Surrogate-model predictions for materials that may not exist:

ML-r²SCAN+rVV10 gives monoclinic Mg2(NO3)(OH)3 [P2_1] a formation energy of -1.55 eV per atom. ML-r²SCAN gives tetragonal Nb2MnCo9 [P4/mmm] a formation energy of 0.00 eV per atom.